| Crystal | Space group | System | Functional | Remark | Result |
|---|---|---|---|---|---|
| cubic ZrOS | P213, cubic | Br_O center | ML-r2SCAN with HSE06 band edges | further charges may be stable | transition level above valence band (+1/0) 3.38 eV |
| Ti2SiAgC6 | P63/mmc | - | ML-DFT (r2SCAN) | - | shear modulus 88 GPa |
| tetragonal Be2GeSiN4 | I-4, tetragonal | Cl_Be center | ML-r2SCAN with HSE06 band edges | further charges may be stable | transition level above valence band (+1/0) 2.80 eV |
| K3Ga(IrO3)2 | P-3 | - | ML-DFT (r2SCAN) | - | estimated band gap 2.04 eV |
| CuSbS2 (001) [Pnma]/CaMg2Sb2 (0001) [P-3m1] heterostructure | - | - | ML-r2SCAN+rVV10 with HSE06 band edges | - | valence offset (film less substrate) -1.22 eV |
| monoclinic Cu2CrO5 | C2/m, monoclinic | - | ML-r2SCAN+U | - | bulk modulus 66 GPa |
| ML ZrSe3/Cu (100) | - | - | ML-r2SCAN+rVV10 | - | unrelaxed work of separation 1.57 J/m² |
| amorphous Al40Si40Ti20 oxynitride with 6% N | - | - | ML-hybrid DFT (HSE06) | a learned potential made the glass | estimated gap with tail states 3.86 eV |
| orthorhombic Be2ScTaN4 | Pmn21, orthorhombic | - | ML-DFT (r2SCAN) | - | static dielectric constant 14.8 |
| NbZr gate electrode on HfSiO4 | - | - | ML-DFT (r2SCAN) | a learned potential made the glass; this method failed a lab check | effective work function 3.97 eV |
| cubic ZnMnCr4Se8 | F-43m, cubic | - | ML-DFT (r2SCAN) | - | static dielectric constant 12.2 |
| rhombohedral SbSBr3 | R-3, rhombohedral | - | ML-r2SCAN+rVV10 | - | formation energy -0.43 eV per atom |